Estimates, from a fitted model

# ML-estimated bandgap [electron volts]; ML-estimated hardness [GPa]; ML-estimated linear expansion coefficient [10⁻⁶/K]; ML-estimated highest phonon frequency [wavenumbers]
Pt0.7Pd0.3Se2 is 0.76 1.62 10.1 235
TlAg0.95Cu0.05Se2 is 0.82 0.80 7.1 204
BaErCuSe3 is 1.99 2.30 14.5 196
Er3Mg0.4Cd0.1SiS7 is 2.76 4.83 10.5 530
KSn2P3 is 1.35 2.86 16.2 378
I41/amd SrAu2S2 is 2.50 1.25 14.9 338
Te0.92S0.08 is 0.49 0.79 26.9 215
P63mc Cd0.8Hg0.2S is 1.88 1.15 3.0 311